# Learned estimates of DFT results for possibly hypothetical materials (not calculations)

When Ho(OH)2Cl (P21/m) is calculated with ML-HSE06+D3, the E_f is -2.29 eV atom⁻¹.

We ran ML-DFT (r2SCAN) on the (10-10) face of hexagonal LiCu2P (P6_3/mmc) and found that its oxygen adsorption energy calculated with the r²SCAN functional is 0.04 eV.

We ran ML-r²SCAN+rVV10 with HSE06 band edges on P63mc CdS(10-10) on I4/mmm Ba2SnO4(001) and found that its valence-band offset (CdS minus Ba2SnO4) is 0.75 eV.

When monoclinic Ca4SnBi4 (Pc) is calculated with ML-DFT (r2SCAN), the isotope-pure κ_ph at T = 300 K, averaged over directions (BTE, r2SCAN) is 0.73 W/mK.